Estimates, from a fitted model

# ML-estimated refraction index; ML-estimated band gap [eV]; ML-estimated room-temperature thermal conductivity [W/(m K)]; ML-estimated Debye temperature [K]; ML-estimated shear modulus [GPa]
Ca1.03Sr0.126Co0.714Mg0.115Fe0.015C2O6, 1.71 3.76 3.44 510 42.0